Estimates for ideal, clean interfaces

Within surrogate r²SCAN+rVV10, Immm V3B4(001) on F-43m InP(110) (remark: this method failed a lab check: work of separation) is found to have an interfacial work of separation of 2.7 J/m². P-4m2 AlGaAs2(100) [zincblende (110)] on Cmc21 Ag2GeS3(100) was studied in surrogate r²SCAN+rVV10, where its interfacial work of separation equals 0.5 J/m².